Machine-learning estimates, not calculations

ML-predicted HSE06 gives a single Cl interstitial and the In-on-Si substitution on neighbouring sites in diamond cubic Si in Fd-3m a binding energy of the pair in charge state 0 of 0.73 eV.

ML-predicted HSE06 predicts that the 1NN complex of one As atom in place of a host O atom with substitutional Ta on the Hf site in HfO2 in Pca21 has a charge-neutral pair binding energy of 3.01 eV.

ML-HSE06 predicts that the Cl_As substitutional defect as a nearest neighbour of Si occupying one Ga site in cubic GaAs has a complex binding energy for total charge +1 of 0.35 eV.

ML-estimated HSE06 predicts that a Ga_C substitution beside Bi replacing a Si atom in 4H-SiC has a binding energy of the complex formed via Bi_Si(-1) + Ga_C(-1) → Bi_Si–Ga_C(-2) of -0.23 eV.

ML-HSE06 predicts that Zr on Si's site next to interstitial H in β-Si3N4 has a binding energy (positive if they attract) (Fermi level at the valence band's top) of 0.31 eV.

estimated HSE06 predicts that a complex of a N_B substitution and Sn substituting for B in bulk hexagonal BN has a binding energy (positive if they attract) (between neutral defects) of 1.36 eV.

ML-HSE06 gives the Li interstitial and the La_Zr substitutional defect on neighbouring sites in m-ZrO2 a binding energy, neutral complex from neutral partners of 4.67 eV.

surrogate HSE06 gives one As atom in place of a host C atom directly beside a single Sb atom replacing C in C in Fd-3m a binding energy (positive if they attract) (As_C(0) + Sb_C(+1) + e⁻ → As_C–Sb_C(0)) of -0.34 eV.